Surrogate-model predictions

According to estimated r2SCAN+rVV10, P63/mmc ScTe(10-11) on P4/mbm V3B2(100) has a work of separation per unit area of 2.94 J/m². According to estimated r2SCAN+rVV10, Ba2ZnO3(001)/cubic GeTe(100) has a work of separation per unit area of 1.03 J/m². At the estimated r2SCAN+rVV10 level, the Nb2C(0001)/Ir(111) interface (remark: this method has passed no lab check, and failed one on pairs that react) shows an interface separation energy of 6.17 J/m². At the estimated r2SCAN+rVV10 level, Ni3Se2(10-11)/BaS3(001) (remark: this method failed a lab check: work of separation) shows a work of separation per unit area of 0.93 J/m². According to estimated r2SCAN+rVV10, YPt2(100)/SrCeN2(10-14) (remark: this method failed a lab check: work of separation) has a work of separation per unit area of 2.15 J/m². At the estimated r2SCAN+rVV10 level, Pa-3 PdSb2(111) on P63/mmc Dy(0001) shows a work of separation per unit area of 2.99 J/m². At the estimated r2SCAN+rVV10 level, TaRu(110)/BaPd(010) shows a work of separation per unit area of 2.15 J/m². According to estimated r2SCAN+rVV10, FeRh(111)/rock-salt NbN(100) has a work of separation per unit area of 2.64 J/m². According to estimated r2SCAN+rVV10, Pnma NiSi(011) on Pmc21 ScAlN2(010) [wurtzite (10-10)] (remark: this method failed a lab check: work of separation) has a work of separation per unit area of 3.52 J/m². According to estimated r2SCAN+rVV10, In(101)/ZnGa2Te4(100) (remark: this method failed a lab check: work of separation) has a work of separation per unit area of 0.62 J/m². According to estimated r2SCAN+rVV10, TaMoN(001)/LaCd(110) has a work of separation per unit area of 1.75 J/m². At the estimated r2SCAN+rVV10 level, Rh2P(111)/Ti2AlN(0001) shows a work of separation per unit area of 4.54 J/m². According to estimated r2SCAN+rVV10, Pd(111)/Na2S(111) (remark: this method failed a lab check: work of separation) has a work of separation per unit area of 0.77 J/m². At the estimated r2SCAN+rVV10 level, KPrTe2(0001)/rhombohedral Al2O3(01-12) shows a work of separation per unit area of 0.37 J/m². At the estimated r2SCAN+rVV10 level, Pd(110)/Nb5Se4(100) shows a work of separation per unit area of 2.26 J/m². According to estimated r2SCAN+rVV10, P63/mmc Re(0001) on R-3 La4Ti3O12(0001) (remark: this method failed a lab check: work of separation) has a work of separation per unit area of 1.61 J/m².